Surrogate-model predictions

Crystal & Theory & Remark & Interfacial work of separation [J/m^2] \\
\hline
orthorhombic Pd$_{2}$B(101) deposited on hexagonal Sc$_{5}$Si$_{3}$(10-10) & surrogate r2SCAN+rVV10 & - & 3.4 \\
hexagonal YGa$_{2}$(10-11) deposited on orthorhombic Pd$_{7}$Se$_{4}$(110) & surrogate r2SCAN+rVV10 & - & 2.55 \\
P4132 Ta3Al2C(110) on P-4m2 AlInAs2(100) [zincblende (110)] & surrogate r2SCAN+rVV10 & this method failed a lab check: work of separation & 2.2 \\
cubic CoAl(110) deposited on cubic AgCl(100) & surrogate r2SCAN+rVV10 & this method failed a lab check: work of separation & 1.29 \\
orthorhombic Sb$_{2}$Se$_{3}$(100) deposited on orthorhombic YScO$_{3}$(001) & surrogate r2SCAN+rVV10 & - & 0.63 \\
tetragonal NbPd$_{3}$(001) deposited on trigonal TiTe$_{2}$(0001) & surrogate r2SCAN+rVV10 & - & 1.69 \\
cubic Ag(111) deposited on tetragonal CuInS$_{2}$(101) & surrogate r2SCAN+rVV10 & this method failed a lab check: work of separation & 1.14 \\
Na(110)–V-terminated 211 MAX-type V$_{2}$AlC(0001) interface & surrogate r2SCAN+rVV10 & this method has passed no lab check, and failed one on pairs that react & 1.49 \\
tetragonal NbPd$_{3}$(001) deposited on cubic RuAl(100) & surrogate r2SCAN+rVV10 & - & 6.09 \\
orthorhombic CrB$_{4}$(101) deposited on cubic Co$_{2}$MnGa(100) & surrogate r2SCAN+rVV10 & - & 4.64 \\
cubic Li(100) deposited on hexagonal MoSe$_{2}$(0001) & surrogate r2SCAN+rVV10 & this method failed a lab check: work of separation & 0.93 \\
trigonal Ta$_{2}$N(10-10) deposited on orthorhombic TiGe$_{2}$(111) & surrogate r2SCAN+rVV10 & - & 3.12 \\
orthorhombic Ag$_{3}$Sn(001) deposited on orthorhombic TaNi$_{3}$(010) & surrogate r2SCAN+rVV10 & - & 3.28 \\
tetragonal Ta$_{2}$Ni(101) deposited on W(100) (Im-3m) & surrogate r2SCAN+rVV10 & - & 6.13 \\
hexagonal LiPd(10-11) deposited on tetragonal Fe$_{2}$B(001) & surrogate r2SCAN+rVV10 & - & 3.55 \\
P63/mmc RhTe(10-11) on P6422 TaSi2(10-10) & surrogate r2SCAN+rVV10 & - & 3.44 \\
trigonal Ta$_{2}$C(0001) deposited on cubic Si(100) & surrogate r2SCAN+rVV10 & this method failed a lab check: work of separation & 4.03 \\
cubic ZrCoBi(110) deposited on cubic Si(110) & surrogate r2SCAN+rVV10 & - & 2.4 \\
cubic TaN(100) deposited on cubic Cr$_{3}$Si(110) & surrogate r2SCAN+rVV10 & - & 4.37 \\
trigonal Ti$_{6}$O(10-10) deposited on cubic Mo$_{3}$Si(100) & surrogate r2SCAN+rVV10 & - & 4.88 \\
Fm-3m Al(100) on Pnma Cr3C2(100) & surrogate r2SCAN+rVV10 & - & 3.86 \\
Fm-3m Cs2GeF6(111) on Fm-3m Rb2Se(111) & surrogate r2SCAN+rVV10 & - & 0.2 \\
orthorhombic InGaN$_{2}$(010) [wurtzite (10-10)] deposited on orthorhombic Sr$_{2}$Sn(001) & surrogate r2SCAN+rVV10 & - & 1.8 \\
cubic YAg(111) deposited on hexagonal AcCl$_{3}$(10-10) & surrogate r2SCAN+rVV10 & this method failed a lab check: work of separation & 0.61 \\